Q: What does ML-DFT-r2SCAN give for Ag2TeS3 in No. 9?
A: The effective hole mass is 1.59 m_e.

Q: What does ML-r²SCAN+rVV10 give for CsKIn2Cl8 in Imm2?
A: The effective hole mass is 4.8 m_e.

Q: What does ML-DFT-r2SCAN give for Li4BiInO6 in P2/c?
A: The effective hole mass is 2.93 m_e.

Task: estimate the ML-r²SCAN+rVV10 result for Na10Al2Bi3Te20As5 in No. 7.
Answer: effective hole mass 1.25 m_e

Task: estimate the ML-r²SCAN+rVV10 result for K2MgF4 in Imm2.
Answer: effective hole mass 8.0 m_e

Task: estimate the ML-r²SCAN+U result for MgCdCr4O8 in No. 216.
Answer: effective hole mass 5.7 m_e

Q: What does ML-DFT-r2SCAN give for SrZrWO6 in No. 163?
A: The effective hole mass is 3.5 m_e.

Q: What does ML-DFT-r2SCAN give for CZSiS in No. 121?
A: The effective hole mass is 1.01 m_e.